## ThNb<sub>4</sub>Si<sub>2</sub>Sn<sub>2</sub>PtC<sub>2</sub> (space group Pmmm, no. 47)
ML-PBEsol results
enthalpy of formation: -0.60 eV/atom

## C27H29NO6S (space group P1)
ML-r2SCAN+rVV10 results
enthalpy of formation: -0.19 eV/atom

## ZnBeMg<sub>4</sub>S<sub>6</sub> (space group Pnnm, no. 58)
ML-r²SCAN results
enthalpy of formation: -1.42 eV/atom

## SnZn<sub>2</sub>Cu<sub>6</sub>S<sub>8</sub> (space group P-4m2, no. 115)
ML-r²SCAN results
enthalpy of formation: -0.49 eV/atom